Calculated results with some random noise added

compound & system & functional & (+4/+3) transition level above the valence band [eV] \\
\hline
m-hafnium(IV) oxide & complex of nitrogen replacing oxygen and nitrogen replacing oxygen & approximate HSE06 & 0.82 \\